CrO8Sb2Sc (Pbcn, #60) was studied in ML-DFT-r2SCAN, where its static dielectric constant equals 12.9.